Machine-learning estimates, not calculations

Crystal, Space group, Case, Theory, Remark, Result
monoclinic HfO₂, No. 14, "W diffusing interstitially, q=0", ML-predicted r2SCAN meta-GGA, -, migration barrier 2.82 eV
Si, -, (Cᵢ–Naᵢ) defect complex, surrogate HSE06 hybrid DFT, shallow levels aren't counted, transition level above valence band (0/-1) 1.09 eV